Estimates, from a fitted model

OK so NaAlP1.2V0.8O7 has an ML-estimated average volume per atom of 11.43 Å³.